# A fitted model's guesses (not calculations)

Formula	Symmetry	System	Theory	Remark	Result
MgCd7O8	Cm	Mg and Cd on each other's sites, charge: 0	ML-DFT (r2SCAN)	-	formation energy of a close antisite pair -0.19 eV
amorphous Al0.61Mg0.3P0.09O1.44	-	-	ML-r2SCAN+rVV10	a learned potential made the glass	formation energy per atom -3.09 eV/atom
ZnSeO4	F-43m, cubic	-	ML-DFT (r2SCAN)	-	predicted band gap 3.73 eV
SrLu3AlSiO9	P2_1/c, monoclinic	-	ML-DFT (r2SCAN)	-	isotope-pure κph at T = 300 K, averaged over directions (BTE, r2SCAN) 1.77 W/(m·K)
BaMg(SeO4)2	P-1, triclinic	-	ML-DFT (r2SCAN)	-	hole mass 5.2 m₀
B solute in hcp Co at 400 K	-	-	ML-DFT (r2SCAN)	-	grain boundary segregation free energy -1.31 eV
Na2Ga2B2TeO10	P2_1/c, monoclinic	-	ML-DFT (r2SCAN)	-	hole mass 13.8 m₀
CdSe/GaSb0.25As0.75 heterojunction, pseudomorphic on GaSb(110)	-	-	ML-HSE06+SOC	this method failed a lab check	conduction-band edge of GaAs0.75Sb0.25 above that of CdSe -0.18 eV
fcc Cu	-	ruthenium dissolved at low concentration	ML-DFT (r2SCAN)	-	enthalpy of dissolution of the solute from its elemental form 1.06 eV
BaAg2V4O12	P4/nbm, tetragonal	-	ML-DFT (r2SCAN)	-	CBM effective mass 8.8 m₀
AlV2O4	I41/amd	(100) surface	ML-DFT (r2SCAN)	-	workfunction 3.97 eV
In0.375Ga0.625As/InAs0.875P0.125 on AlAs0.6875P0.3125(110)	-	-	ML-HSE06+SOC	this method failed a lab check	conduction-band edge of InAs0.875P0.125 above that of In0.375Ga0.625As -0.33 eV
In0.4375Ga0.5625As0.5P0.5/AlSb0.3125P0.6875 heterojunction, pseudomorphic on GaAs(110)	-	-	ML-HSE06+SOC	this method failed a lab check	valence-band edge of In0.4375Ga0.5625As0.5P0.5 above that of AlP0.6875Sb0.3125 0.07 eV
Ir(001) on Ti-ended TiB2(0001) (aluminium diboride structure)	-	-	ML-r2SCAN+rVV10	this method failed a lab check	interfacial work of separation 6.59 J m⁻²
LaPd3 on BeTe(110)	-	-	ML-DFT (r2SCAN)	-	interfacial energy γ -0.19 J m⁻²
Sn3C	R-3m	-	ML-r2SCAN+rVV10	-	K0 61 GPa
Nb3VO10	P-4, tetragonal	vanadium diffusion via vacancies, ion charge: 3, path: the easiest	ML-HSE06 on a learned potential's paths	-	migration barrier 2.48 eV
D03-type AlV3	-	(1 0 0)-oriented surface	ML-DFT (r2SCAN)	-	E_surf 2.23 J m⁻²
Ca2Si2As3Sb	C2	-	ML-HSE06, on the structure from r2SCANh	-	ion-clamped dielectric constant from the HSE06 hybrid functional 10.0
NaNdS2	R-3m, rhombohedral	-	ML-DFT (r2SCAN)	-	K0 44.9 GPa
YMgGa4	P-6m2	(10-10) surface	an ML model of the study of adsorption in HSE06+D4 (starting from r2SCAN's structures)	-	H adsorption energy (HSE06+D4) -0.36 eV
La3Ag3In	C2/m, monoclinic	neutral indium vacancy, In-rich limit	ML-DFT (r2SCAN)	-	defect formation energy 1.57 eV
Cmcm CrB(010) on P42/mnm ZnF2(100)	-	-	ML-r2SCAN+rVV10	this method failed a lab check	interfacial work of separation 1.64 J m⁻²
amorphous Ga0.18As0.31Sb0.17Se0.34	-	-	ML-r2SCAN+rVV10	a learned potential made the glass	mass density (ρ) 5.09 g/cm3